Machine-learning estimates, not calculations

We ran ML-predicted r²SCAN+rVV10 on I4/mmm ZrH2(101) on I4/mmm Tb2O2Te(103) (remark: this method failed a lab check: work of separation) and found that its work of interfacial separation is 1.25 J m⁻².

When half-Heusler LiAlGe(110) covered by cubic BaSnO₃(110) is calculated with ML-predicted r²SCAN+rVV10, the work of interfacial separation is 2.11 J m⁻².

We ran ML-predicted r²SCAN+rVV10 on cubic DyH₂(110) covered by D03 Fe₃Al(110) and found that its work of interfacial separation is 2.07 J m⁻².

When orthorhombic SrSnO₃(010) covered by cubic LiCl(100) is calculated with ML-predicted r²SCAN+rVV10, the work of interfacial separation is 0.75 J m⁻².

When tetragonal Mo₅Si₃(110) covered by antiperovskite Ti₃InN(110) is calculated with ML-predicted r²SCAN+rVV10, the work of interfacial separation is 4.17 J m⁻².

When monoclinic TaON(100) covered by cubic Nb₃Sn(100) is calculated with ML-predicted r²SCAN+rVV10 (remark: this method failed a lab check: work of separation), the work of interfacial separation is 2.94 J m⁻².

We ran ML-predicted r²SCAN+rVV10 on Fm-3m Cu(111) on Pm-3m Ti3AlN(100) and found that its work of interfacial separation is 3.14 J m⁻².

When the Cu(111)–C-terminated Ti₃AlC(001) interface is calculated with ML-predicted r²SCAN+rVV10 (remark: this method has passed no lab check, and failed one on pairs that react), the work of separation (WoS) is 2.84 J m⁻².